ML estimates for possibly hypothetical materials

Calculations on LaSrO2I (Cmcm) with ML-r2SCAN+rVV10 yield a ΔEf of -3.11 eV/atom.

With ML-r2SCAN meta-GGA, we obtain for ZrLi2Rb2O4 (C2/m) a mh of 3.6 m0.